Surrogate-model predictions

ML-r²SCAN+rVV10 run on interface between Ce(111) and PbO(001) (remark: this method failed a lab check: a work of adhesion's change between two substrates) finished: work of separation = 0.7 J m⁻²
ML-r²SCAN+rVV10 run on Y2C(0001) (R-3m)/SnF3(100) (Fm-3m) stack (remark: this method failed a lab check: work of separation) finished: work of separation = 4.34 J m⁻²
ML-r²SCAN+rVV10 run on Fm-3m RbF(100) on I4/mmm Th2N2Te(101) finished: work of separation = 0.76 J m⁻²
ML-r²SCAN+rVV10 run on Hf3Ge2(100) (P4/mbm)/Ta3N5(001) (Cmcm) stack (remark: this method failed a lab check: work of separation) finished: work of separation = 3.16 J m⁻²
ML-r²SCAN+rVV10 run on P4/nmm BaHCl(001) on Ia-3 In2O3(100) finished: work of separation = 0.86 J m⁻²
ML-r²SCAN+rVV10 run on TaNi3(010) (Pmmn)/YNi2(111) (Fd-3m) stack finished: work of separation = 4.41 J m⁻²
ML-r²SCAN+rVV10 run on Fm-3m ErAs(100) on Fm-3m ErSb(100) finished: work of separation = 0.92 J m⁻²
ML-r²SCAN+rVV10 run on P63/mmc NbSe2(0001) on Pnma Ca2Ge(001) (remark: this method failed a lab check: work of separation) finished: work of separation = 1.34 J m⁻²
ML-r²SCAN+rVV10 run on Y2Si2O7(110) (C2/m)/SrUO4(01-12) (R-3m) stack finished: work of separation = 1.23 J m⁻²
ML-r²SCAN+rVV10 run on MgO2H2(0001) (P-3m1)/CaCd2P2(0001) (P-3m1) stack finished: work of separation = 0.37 J m⁻²
ML-r²SCAN+rVV10 run on SrPd5(10-10) (P6/mmm)/HfRu(110) (Pm-3m) stack finished: work of separation = 4.36 J m⁻²
ML-r²SCAN+rVV10 run on Mo3Ge(110) (Pm-3n)/Al(110) (Fm-3m) stack finished: work of separation = 4.68 J m⁻²